Estimated by a model fitted to DFT

We ran surrogate r2SCAN+rVV10 on P4/nmm TaMoN(001) on Pm-3m YAg(111) and found that its work of separation is 1.7 J/m².

When Fm-3m NdS(100) on Pm-3m ScF3(100) is calculated with surrogate r2SCAN+rVV10 (remark: this method failed a lab check: work of separation), the work of separation is 1 J/m².

We ran surrogate r2SCAN+rVV10 on RbTbSe2(10-14)/BaCu2Se2(001) and found that its work of separation is 1.1 J/m².

We ran surrogate r2SCAN+rVV10 on δ-NbN(100)/Ag2BaSnS4(001) (remark: this method failed a lab check: work of separation) and found that its work of separation is 0.9 J/m².